## Ba6ZnAsRh (space group R-3m), (0001) surface
ML-r²SCAN results
r²SCAN ΔE$_{ads}$(F): -2.91 eV

## Ca4Au3In (space group Pmmm)
ML-r²SCAN results
predicted electronic band gap: 0.00 eV

## Gd$_2$OSeF$_2$ (space group P6$_3$/m)
ML-HSE results
optical dielectric constant: 4.42

## Rb$_2$AgAsS$_4$ (001) surface (space group P$\bar{1}$), from the bulk band edges
ML-HSE results
ionization energy: 5.00 eV

## Ir(111) deposited on wurtzite-type BeO(10$\bar{1}$0)
ML-r²SCAN+rVV10 with HSE06 band edges results
barrier height Φ$_{Bn}$: 5.95 eV

## P4/nmm LaCuOSe(102) on F-43m GaP(110)
ML-r²SCAN+rVV10 with HSE06 band edges results
valence band offset (film relative to the substrate): 0.18 eV

## In0.4375Ga0.5625As/InAs0.25P0.75 on InP(001)
ML-HSE06 with spin–orbit coupling results
remark: this method failed a lab check
valence band offset (first layer relative to the second layer): 0.29 eV

## β-Al0.25In0.25Ga1.5O3/β-Al1.5In0.5O3 on β-Ga2O3(001)
an ML model of a dielectric-dependent hybrid with spin–orbit coupling results
remark: this method failed a lab check
valence band offset (first layer relative to the second layer): 0.29 eV

## Al$_5$Ge (0001) surface (space group P$\bar{3}$m1)
ML-RPBE results
oxygen adsorption energy calculated with the RPBE functional: -0.90 eV

## ordered Mg$_{0.5}$Hg$_{0.5}$Te (space group Pmn2$_1$)
ML-r²SCAN+rVV10 results
heat of formation: -0.57 eV atom⁻¹

## Li$_{11}$Cu$_7$Sn$_8$Rh$_7$ (space group F$\bar{4}$3m)
ML-r²SCAN+rVV10 results
shear modulus of elasticity: 39.0 GPa

## Sr$_4$Ce$_3$ThSb$_2$O$_9$ (space group Pna2$_1$)
ML-r²SCANh results
optical dielectric constant: 5.92